Estimates for ideal, clean interfaces

We ran ML-estimated r²SCAN+rVV10 on ZnSnF₆(011̄2) covered by FePt(100) (remark: this method failed a lab check: work of separation) and found that its interface separation energy is 0.93 J m-2.
When hexagonal MoS₂(0001) covered by Zn(101̄0) is calculated with ML-estimated r²SCAN+rVV10 (remark: this method failed a lab check: work of separation), the interface separation energy is 0.4 J m-2.
We ran ML-estimated r²SCAN+rVV10 on I41md NbP(001) on P-6m2 WC(11-20) and found that its interface separation energy is 4.32 J m-2.
When P4132 Nb3Al2C(100) on Fm-3m Rb2SnCl6(100) is calculated with ML-estimated r²SCAN+rVV10 (remark: this method failed a lab check: work of separation), the interface separation energy is 0.7 J m-2.
We ran ML-estimated r²SCAN+rVV10 on LuNbO₄(110) covered by cubic GaN(100) and found that its interface separation energy is 1.95 J m-2.
We ran ML-estimated r²SCAN+rVV10 on Sr₄As₂O(101) covered by Cu(110) (remark: this method failed a lab check: work of separation) and found that its interface separation energy is 1.49 J m-2.
When ZrSe₂(0001) covered by NbTe₂(201̄) is calculated with ML-estimated r²SCAN+rVV10 (remark: this method failed a lab check: work of separation), the interface separation energy is 0.35 J m-2.
When cubic GeTe(100) covered by AlSb(100) is calculated with ML-estimated r²SCAN+rVV10, the interface separation energy is 0.89 J m-2.